compound; symmetry; system; functional; surface formation energy [J/m^2]
monoclinic SnTiNiS₃; P2₁/m; (001) face; ML-r²SCAN; 0.19
orthorhombic In₂PtSr; Cmcm; (041) face; ML-r²SCAN; 0.80